Estimated by a model fitted to DFT

WC-type ZrTe(10-10) on hcp Tl(10-10) was studied in surrogate r²SCAN+rVV10, where its work of separation (WoS) equals 0.63 J/m².
Within surrogate r²SCAN+rVV10, tetragonal ZrAl<sub>3</sub>(101) on hexagonal Ti(0001) is found to have a work of separation (WoS) of 3.77 J/m².
cubic AlP(111)A on cubic Li<sub>2</sub>S(111) was studied in surrogate r²SCAN+rVV10, where its work of separation (WoS) equals 1.15 J/m².
tetragonal Ni<sub>2</sub>B(101) on tetragonal MnPd(001) was studied in surrogate r²SCAN+rVV10, where its work of separation (WoS) equals 3.93 J/m².